Estimates from a network trained on simulations for possibly hypothetical materials:

[ML-r2SCAN] Hf2TaW3 [R-3m]: figure of merit ρ0λ = 13.9 ×10⁻¹⁶ Ω m²
[ML-r2SCAN] TiCo2P2 [I4/mmm]: figure of merit ρ0λ = 20.0 ×10⁻¹⁶ Ω m²
[ML-r2SCAN] Ag3Fe7Al [Pmmn]: figure of merit ρ0λ = 13.3 ×10⁻¹⁶ Ω m²
[ML-r2SCAN] Zr4Ti3PtC4 [Cmcm]: figure of merit ρ0λ = 21.1 ×10⁻¹⁶ Ω m²
[ML-r2SCAN] Pa3RhSi3 [Cmcm]: figure of merit ρ0λ = 26.1 ×10⁻¹⁶ Ω m²
[ML-r2SCAN] ScPtInSi [Cmc21]: figure of merit ρ0λ = 23.5 ×10⁻¹⁶ Ω m²
[ML-r2SCAN] Ta4AuAlC2 [P-6m2]: figure of merit ρ0λ = 17.7 ×10⁻¹⁶ Ω m²
[ML-r2SCAN] Ag10Sn18Pt7 [Cm]: figure of merit ρ0λ = 23.2 ×10⁻¹⁶ Ω m²
[ML-r2SCAN] Cu2InGa [R3m]: figure of merit ρ0λ = 9.3 ×10⁻¹⁶ Ω m²
[ML-r2SCAN] Ca2CuAl7 [P-4m2]: figure of merit ρ0λ = 23.2 ×10⁻¹⁶ Ω m²
[ML-r2SCAN] La2Fe2Mn [Cmmm]: figure of merit ρ0λ = 21.2 ×10⁻¹⁶ Ω m²
[ML-r2SCAN] Zr4PtSi [P4/mcc]: figure of merit ρ0λ = 18.6 ×10⁻¹⁶ Ω m²
[ML-r2SCAN] HoBi2F11 [Ibam]: figure of merit ρ0λ = 70 ×10⁻¹⁶ Ω m²
[ML-r2SCAN] Y2RhIn8 [P4/mmm]: figure of merit ρ0λ = 17.5 ×10⁻¹⁶ Ω m²
[ML-r2SCAN] Fe2Si3Ta2 [C2/m]: figure of merit ρ0λ = 26.6 ×10⁻¹⁶ Ω m²
[ML-r2SCAN] SrNi2P2 [I4/mmm]: figure of merit ρ0λ = 10.4 ×10⁻¹⁶ Ω m²